compound  theory  remark  predicted Tauc bandgap Eg [eV]
Si–Ca–Mg–O glass (25.4 at.% Si, 7.5 at.% Ca, 4.5 at.% Mg and 62.7 at.% O)  ML-r2SCAN with HSE06's shift  a learned potential made the glass; this method failed a lab check  6.60
Al–Si–O–N glass (26.8 at.% Al, 14.4 at.% Si, 38.2 at.% O and 20.6 at.% N)  ML-r2SCAN with HSE06's shift  a learned potential made the glass; this method failed a lab check  5.07
amorphous La58Ni42 oxide  ML-r2SCAN with HSE06's shift  a learned potential made the glass; this method failed a lab check  4.09
Al–Si–Sr–O glass (14.4 at.% Al, 12.8 at.% Si, 12.8 at.% Sr and 60 at.% O)  ML-r2SCAN with HSE06's shift  a learned potential made the glass; this method failed a lab check  5.89
Nb–Zr–Hf–O glass (12.2 at.% Nb, 10.3 at.% Zr, 8.8 at.% Hf and 68.7 at.% O)  ML-r2SCAN with HSE06's shift  a learned potential made the glass; this method failed a lab check  4.35
amorphous Ti69Ba31 oxide  ML-r2SCAN with HSE06's shift  a learned potential made the glass; this method failed a lab check  4.39
GeTeS glass (atomic ratio Ge:Te:S = 55:24:21)  ML-r2SCAN with HSE06's shift  a learned potential made the glass; this method failed a lab check  0.43
amorphous Al71Te18Si11 oxide  ML-r2SCAN with HSE06's shift  a learned potential made the glass; this method failed a lab check  4.40
amorphous As33In67  ML-r2SCAN with HSE06's shift  a learned potential made the glass; this method failed a lab check  0.46
HfZnSbTe glass (atomic ratio Hf:Zn:Sb:Te = 51:11:9:29)  ML-r2SCAN with HSE06's shift  a learned potential made the glass; this method failed a lab check  2.14
amorphous Sb17Ge14Se69  ML-r2SCAN with HSE06's shift  a learned potential made the glass; this method failed a lab check  1.58
Lu–Si–O glass (34.8 at.% Lu, 4.3 at.% Si and 60.9 at.% O)  ML-r2SCAN with HSE06's shift  a learned potential made the glass; this method failed a lab check  5.16
Si–Al–Hf–O glass (20.6 at.% Si, 9.8 at.% Al, 4.5 at.% Hf and 65 at.% O)  ML-r2SCAN with HSE06's shift  a learned potential made the glass; this method failed a lab check  6.29
GeTeSe glass (atomic ratio Ge:Te:Se = 11:32:57)  ML-r2SCAN with HSE06's shift  a learned potential made the glass; this method failed a lab check  1.00
GeSiTe glass (atomic ratio Ge:Si:Te = 16:14:70)  ML-r2SCAN with HSE06's shift  a learned potential made the glass; this method failed a lab check  0.72
GeTeSe glass (atomic ratio Ge:Te:Se = 23:18:59)  ML-r2SCAN with HSE06's shift  a learned potential made the glass; this method failed a lab check  1.35
amorphous Si25Te35Se40  ML-r2SCAN with HSE06's shift  a learned potential made the glass; this method failed a lab check  1.30
Bi–W–O glass (21.9 at.% Bi, 11.3 at.% W and 66.8 at.% O)  ML-r2SCAN with HSE06's shift  a learned potential made the glass; this method failed a lab check  3.59
Si–Al–Zn–O glass (21.2 at.% Si, 8.9 at.% Al, 7.1 at.% Zn and 62.8 at.% O)  ML-r2SCAN with HSE06's shift  a learned potential made the glass; this method failed a lab check  5.10
AgGeSbS glass (atomic ratio Ag:Ge:Sb:S = 19:54:13:14)  ML-r2SCAN with HSE06's shift  a learned potential made the glass; this method failed a lab check  0.27
Hf–Al–Ga–Ba–O glass (16.5 at.% Hf, 12.7 at.% Al, 4.5 at.% Ga, 3.7 at.% Ba and 62.5 at.% O)  ML-r2SCAN with HSE06's shift  a learned potential made the glass; this method failed a lab check  5.53
GaAsSbS glass (atomic ratio Ga:As:Sb:S = 23:41:20:16)  ML-r2SCAN with HSE06's shift  a learned potential made the glass; this method failed a lab check  0.61
P–B–O–N glass (21.9 at.% P, 15.2 at.% B, 34 at.% O and 29 at.% N)  ML-r2SCAN with HSE06's shift  a learned potential made the glass; this method failed a lab check  5.21
Zn–B–Ga–O glass (22.7 at.% Zn, 15.1 at.% B, 6.7 at.% Ga and 55.5 at.% O)  ML-r2SCAN with HSE06's shift  a learned potential made the glass; this method failed a lab check  3.68